ML-r2SCAN meta-GGA gives the Rh(F) alloy at 800 K a ΔG_seg at grain boundaries of -1.35 eV.
ML-r2SCAN+rVV10 predicts that C3H9Al3NO14P3 (P-1) has a hole mass of 16.7 m_e.